Properties predicted by machine learning for possibly hypothetical materials (not calculations).

Hf3Al (space group #166), (11-23) surface plane / ML-DFT (r2SCAN) / surface energy γ 1.99 J/m^2
Nb2B3C (space group #44), (010) surface plane / ML-DFT (r2SCAN) / surface energy γ 2.24 J/m^2
Sr5Nb5O16 (space group #31), (100) surface plane / ML-r²SCAN+rVV10 / surface energy γ 1.41 J/m^2
Cu5Ge3 (space group #193), (10-11) surface plane / ML-DFT (r2SCAN) / surface energy γ 0.78 J/m^2